compound  theory  remark  static dielectric constant
amorphous Ta27Se62Te11  ML-DFT (r2SCAN)  a learned potential made the glass  17.3